Surrogate-model predictions

1. 3C-SiC, Sn on the Si sublattice immediately neighbouring an interstitial Cl atom: surrogate HSE06 neutral binding energy -0.05 eV
2. monoclinic HfO2 [P21/c], complex of a Li_Hf substitution and an O_i interstitial: ML-predicted HSE06 equilibrium binding energy at the host's own trapped hole's level 0.54 eV